Surrogate-model predictions

| Formula | Symmetry | System | Method | Remark | Result |
|---|---|---|---|---|---|
| B1 MgO | - | complex of substitutional lutetium on the magnesium sublattice and a hydrogen atom at an interstitial site | estimated HSE06 | - | defect-pair binding energy for Lu_Mg(+1) + H_i(-1) → Lu_Mg–H_i(0) 1.09 eV |
| SiC | - | 0 state of Ti on interstitial sites, 3C | surrogate r2SCAN | - | migration barrier 2.13 eV |
| monoclinic ZrO2 | P21/c | interstitial O with Ga substituting for Zr as its nearest neighbour | ML-estimated HSE06 | - | binding energy, neutral complex from neutral partners 1.12 eV |
| cuprite Cu2O | - | single Be interstitial directly beside Cl at an interstitial site | surrogate HSE06 | - | binding energy (positive if they attract) (Be_i(+1) + Cl_i(-1) → Be_i–Cl_i(0)) 1.02 eV |
| wurtzite GaN | - | Cl interstitial and the Ga_N substitutional defect side by side | surrogate HSE06 | shallow levels aren't counted | 0/-1 thermodynamic level (from VBM) 2.37 eV |
| diamond | - | O on C's site next to interstitial Fe | ML-predicted HSE06 | - | charge-neutral pair binding energy 4.48 eV |
| monoclinic HfO2 | - | Be on Hf's site next to Te on O's site | ML-predicted HSE06 | shallow levels aren't counted | thermodynamic 0/-2 level above the valence band 2.84 eV |
| Al2O3 | R-3c | migration of interstitial I, corundum, charge -1 | ML-HSE06 | - | long-range migration barrier 1.58 eV |
| tetragonal SrTiO3 | - | C on Ti's site next to C on Ti's site | estimated HSE06 | shallow levels aren't counted | depth of the +1/0 level below the CBM 2.74 eV |
| diamond cubic Si | Fd-3m | Zn_Si-N_i complex | ML-predicted HSE06 | - | binding energy of the complex formed via Zn_Si(-1) + N_i(0) → Zn_Si–N_i(-1) 1.57 eV |
| h-BN | P63/mmc | complex of Al on the B site and Zr on the B site | ML-predicted HSE06 | shallow levels aren't counted | ε(+1/0) above the valence band maximum 3.5 eV |
| β-Ga2O3 | - | Ag on Ga's site next to Fe on Ga's site | estimated HSE06 | - | binding energy for E_F pinned at the host's own trapped hole's level 0.02 eV |